Crystal  Method  Remark  Static dielectric constant
Zr₀.₈₁W₀.₁₉Ox glass  ML-r²SCAN  a learned potential made the glass  20.8